Approximate values from a learned model (not calculations)

When the V_Ir⁰ defect in tetragonal PtIrMn₂ (space group #123) (Ir-rich) is calculated with ML-r2SCAN, the defect formation energy is 2.1 eV.
When rhombohedral FeV₄Ge₂PS₂ (space group #160) is calculated with ML-r2SCAN, the E_f is -0.6 eV atom⁻¹.
We ran ML-r2SCAN+rVV10 on amorphous Si61Al17Zr11P11 oxide (remark: a learned potential made the glass) and found that its Young's modulus is 69 GPa.
We ran ML-r2SCAN on tetragonal Cu₂W₅V₃ (210) (space group #99) and found that its DFT-r2SCAN OOH adsorption energy is 1.7 eV.
When amorphous La₀.₅₉P₀.₄₁O₁.₉₁ is calculated with ML-r2SCAN (remark: a learned potential made the glass), the static relative permittivity is 15.
We ran ML-HSE06 on monoclinic Mo₂WCuCsO₁₀ (space group #11) and found that its high-frequency dielectric constant ε_∞ is 4.2.
When rhombohedral BiZnAu (space group #166) is calculated with ML-PBEsol, the shear modulus of elasticity is 15 GPa.
When triclinic IrTa₆I₂Br₁₂Cl₃O₂ (space group #2) is calculated with ML-r2SCAN+rVV10, the K_0 is 22 GPa.
We ran ML-r2SCAN on orthorhombic MgBiO₃ (011) (space group #62) and found that its surface energy is 0.7 J/m².
When monoclinic BiAsO₄ (space group #15) is calculated with ML-r2SCANh, the static dielectric constant is 25.
We ran ML-HSE06 on N on Se's site in AgIn3P2Se2 (space group P-4m2) (remark: further charges may be stable) and found that its charge-state transition level (+/0) referenced to the VBM is 0.0 eV.
We ran ML-r2SCANh on tetragonal ZnMnSi₂P₄ (space group #82) and found that its static dielectric constant is 11.
When hexagonal Mo₃V₂NbTa₆ (space group #189) is calculated with ML-r2SCAN, the E_f is -0.1 eV atom⁻¹.
We ran ML-r2SCAN+rVV10 on monoclinic AcCeRb₂Te₄ (space group #10) and found that its effective mass (holes) is 8 m_e.
We ran ML-r2SCAN on tetragonal Pd₃P (space group #82) and found that its direction-averaged coefficient of linear thermal expansion (CLTE) at 300 K is 12 ppm/K.
We ran ML-r2SCAN+rVV10 on ScGe(111) (Cmcm) grown on GaP(110) (F4̄3m) (remark: this method failed a lab check) and found that its interfacial work of separation is 1.5 J/m².